HfCa₇ (space group Fm3̄m); ML-DFT (r2SCAN); unscreened plasma frequency: 2.36 eV
Tm₆Mg₃Se₄S₈ (space group Pnma), P_S defect, at the allowed chemical potentials that minimize its formation energy; ML-r2SCAN with HSE06 band edges (remark: further charges may be stable); formation energy for EF in the middle of the band gap: 1.18 eV
Pm-3m KMgF3(100) on I4/mmm Ca4Sb2O(001); ML-r2SCAN+rVV10 (remark: this method failed a lab check); separation work: 0.72 J/m^2
TiSb (space group Cmcm), (131) surface; ML-DFT (r2SCAN); vacuum work function: 4.33 eV
Ba₂(SeO₄)₂·H₂O (space group P3₁), carriers: electrons; ML-HSE06 with spin-orbit coupling where it matters, over all directions; electron band mass: 0.58 mₑ
SrAg₂TiF₈ (space group P2/m); ML-DFT (r2SCAN); electron band mass: 10.0 mₑ
Ta₂Se(001) (P4/nmm)/RbLaO₂(101̄4) (R3̄m) junction, fit 2; ML-r2SCAN+rVV10 (remark: this method failed a lab check); separation work: 0.38 J/m^2
melt-quenched amorphous indium-germanium-tellurium-selenium (17 at.% In, 39 at.% Ge, 15 at.% Te and 29 at.% Se); ML-r2SCAN+rVV10 (remark: a learned potential made the glass); elastic modulus: 36.2 GPa
Rb₂AgAlSi₄ (111) (space group P2₁); ML-DFT (r2SCAN); ionization potential: 2.97 eV
TmAu(110) (Pm3̄m) on MoS₂(0001) (R3m); ML-r2SCAN+rVV10 with HSE06 band edges (remark: this method failed a lab check; 4f levels left out); n-type Schottky barrier height: 0.44 eV
KSrYSi₂O₇ (space group P2₁/c), Vac_Sr defect; ML-DD-RSH-CAM (remark: further charges may be stable); transition level ε(+1/0) measured from the VBM: 1.43 eV
melt-quenched amorphous B₂₆.₈Si₁₁O₆₂.₂; ML-r2SCAN+rVV10 (remark: a learned potential made the glass); density (d): 2.05 g/cm^3